ML-r2SCAN+rVV10 predicts that a CuZn(110) coating on VC(001) (remark: this method failed a lab check) has a work of interfacial separation per unit area of 1.95 J/m2.
ML-r2SCAN with HSE06 band edges predicts that ScIr on diamond(110) (remark: this method failed a lab check) has a barrier height Φ_Bn of 4.29 eV.
ML-DFT-r2SCAN predicts that tetragonal lithium cerium oxide LiCeO2 in No. 123 has an orientation-averaged linear expansion coefficient α(300 K) of 16.1 ppm/K.
ML-DFT-r2SCAN predicts that non-crystalline (Al2O3)0.538(GeO2)0.462 (remark: a learned potential made the glass) has a static relative permittivity of 8.8.
ML-r2SCAN+rVV10 with HSE06 band edges predicts that NaRhO2(10-14) on top of Cs2P3(100) has a band offset VBM(film) − VBM(substrate) of -0.94 eV.
ML-r2SCAN with hybrid band edges gives amorphous PAlB3 on GaN (remark: a learned potential made the glass; this method failed a lab check) a conduction band offset (insulator relative to the semiconductor) of 1.16 eV.
ML-HSE06 + SOC gives the junction between Hg0.6875Zn0.1875Cd0.125S0.1875Te0.8125 and CdTe on CdTe(001) (remark: this method failed a lab check) a band offset VBM(first layer) − VBM(second layer) of 0.31 eV.
ML-DFT-r2SCAN gives the (111) surface of Nb3Al in Cmcm a surface energy σ of 2.34 J/m2.
ML-DFT-PBEsol gives WMoC2 in Pnma a formation enthalpy of -0.11 eV atom⁻¹.
ML-DFT-HSE06 gives orthorhombic Ni2Eu3B2O9 in No. 61 a predicted VBM–CBM gap of 0.10 eV.
ML-DFT-r2SCAN predicts that rhombohedral In4ZnP4S in No. 160 has a high-frequency dielectric constant ε_∞ of 8.9.
ML-r2SCAN with HSE06 band edges gives a film of Li on ZnO(0001) (remark: this method failed a lab check) a barrier height Φ_Bn of -0.42 eV.
ML-DFT-r2SCAN gives the (001) facet of tetragonal cobalt chromium nitride Co3CrN4 in No. 121 a carbon adsorption energy calculated with the r²SCAN functional of 2.89 eV.
ML-DFT-HSE06 predicts that orthorhombic CuLaBaOS2 in No. 63 has a high-frequency dielectric constant ε_∞ of 5.25.
ML-DFT-r2SCAN predicts that a film of ScZn on Ge(100) has an interface energy of -0.55 J/m2.
ML-DFT-r2SCAN predicts that monoclinic NP5 in No. 11 has a rigidity modulus of 22.3 GPa.
ML-DFT-HSE06 gives S_i in tetragonal EuLiPS4 in No. 142 (remark: further charges may be stable) a charge-state transition level (+1/0) referenced to the VBM of 0.37 eV.
ML-DFT-r2SCAN gives monoclinic BaB2Se6 in No. 12 a predicted VBM–CBM gap of 1.64 eV.
an ML model of the study of adsorption in HSE06 (starting from r2SCAN's structures) predicts that the (10-10) facet of hexagonal calcium magnesium boride CaMg34B70 in No. 175 has an E_ads of OH (HSE06) of -1.97 eV.
ML-DFT-r2SCAN gives monoclinic calcium manganese cobalt germanide Ca2MnCo3Ge4 in No. 9 a K_0 of 81 GPa.
ML-r2SCAN+rVV10 with HSE06 band edges gives Ca_Ag in monoclinic calcium silver indium telluride CaAgInTe3 in No. 11 (at the chemical potential limit most favorable to the defect) (remark: further charges may be stable) a defect formation energy at mid-gap of 1.46 eV.
ML-DFT-PBEsol predicts that orthorhombic hafnium tungsten nitride HfW2N4 in No. 26 has a rigidity modulus of 171 GPa.
ML-r2SCAN+rVV10 with HSE06 band edges predicts that SiO2(101) [P41212] on top of SrO(100) has a band offset VBM(film) − VBM(substrate) of -2.12 eV.
ML-r2SCAN+rVV10 with HSE06 band edges predicts that monolayer α-In2Se3 (octahedral In down) on AuAl2(111) (remark: this method failed a lab check) has a barrier height Φ_Bn of -0.44 eV.
ML-r2SCAN+U+rVV10 predicts that triclinic thallium indium tantalum iodide Tl2InTaI6 in No. 2 has a hole mass of 1.02 m0.
ML-r2SCAN with hybrid band edges gives amorphous Ti0.8Be0.2O1.8 on GaN (remark: a learned potential made the glass; this method failed a lab check) a conduction band offset (insulator relative to the semiconductor) of 0.67 eV.
ML-HSE06 + SOC gives the junction between In0.25Ga0.75Sb and In0.25Al0.75Sb on GaSb(001) (remark: this method failed a lab check) a band offset CBM(second layer) − CBM(first layer) of 0.55 eV.
ML-r2SCAN+rVV10 predicts that non-crystalline Y36Te49Se15 (at.%) (remark: a learned potential made the glass) has an energy of formation of -1.19 eV atom⁻¹.
ML-HSE06 on a learned potential's paths predicts that Mg migration by the vacancy mechanism in Mg6Zr3Be3CO13 in Ima2 (charge: 2, path: the easiest) has a diffusion energy barrier of 1.16 eV.
ML-DFT-HSE06 gives orthorhombic silver oxide AgO2 in No. 71 a predicted VBM–CBM gap of 0.07 eV.
ML-DFT-r2SCAN predicts that Al2O3 with a crystalline W3HfC4 overlayer (remark: a learned potential made the glass; this method failed a lab check) has a WF_eff of 3.96 eV.
ML-r2SCAN+rVV10 with HSE06 band edges gives hexagonal Si3N4(10-10) with a LuS(100) overlayer (remark: this method failed a lab check) a barrier height Φ_Bn of 3.07 eV.